Surrogate-model predictions

At the estimated DFT-r2SCAN level, diffusion of the Cl_O-V_O complex in In2O3 [Ia-3, no. 206] (bixbyite, +1 charge state) shows a migration barrier of 2.62 eV. At the surrogate DFT-HSE06 level, the B_Zr–Zr_i pair in HfZrO4 [Pc, no. 7] (an ordered alloy) (remark: shallow levels aren't counted) shows a transition level above valence band (+3/+1) of 3.72 eV. According to estimated DFT-HSE06, the Ca_Ga–N_i pair in β-Ga2O3 [C2/m, no. 12] (remark: shallow levels aren't counted) has a transition level below conduction band (0/-1) of 1.31 eV. At the estimated DFT-r2SCAN level, P migration by the interstitial mechanism in GeO2 [P3121] (α-quartz, charge +1) shows a migration barrier of 1.44 eV.